Rough figures, taken from calculations and perturbed at random

We ran approximate r²SCAN on gold interstitial migration in In2O3 (Ia-3) (bixbyite, q=+3) and found that its E_m (3D) is 1.24 eV. When Si on Al's site next to Ti on Al's site in wurtzite AlN (P63mc) is calculated with approximate HSE, the E_bind for Si_{Al}^{•} + Ti_{Al}′ + e⁻ ⇌ (Si_{Al}-Ti_{Al})′ (energy cost of separating the pair) is 0.8 eV.